Estimates, from a fitted model

# ML-estimated compression modulus [GPa]; ML-estimated volume per atom [Å³]; ML-estimated melting temperature [kelvins]; ML-estimated Debye temperature [kelvins]
Ta₂Mn₄S₉ 55 19.4 1519 280
Cu₂Pd 156 12.8 1323 310
HfNb₀.₄Mo₀.₆ZrTi (space group Im3̄m, no. 229) 107 19.9 1689 210
Ni₂PdSi 202 11.8 1468 430
GaGe 59 21 505 290
InAg 68 20 666 180
NbGa₂ 130 16.4 1576 390
Fe₅Se₆ 32.2 18.0 1111 210
BaCe0.7Eu0.2In0.1S0.5Se2.35 (space group Pnma) 46.4 30 1562 200
YbMoC2 191 12.3 2333 420
Cs₀.₈₅Li₀.₁₅CaF₃ 50 17.6 1272 330
YBa₄Bi₃O₁₀ 57 18.7 1522 260
MnFeCu₂ (space group Fm3̄m, no. 225) 111 12.7 1283 340
SmSe₀.₀₈S₀.₉₂ 62 23 2330 260
Ir₂P₉ 158 15.9 1647 490
Sr₁₀Pr₄Co₃ 18.6 41 815 140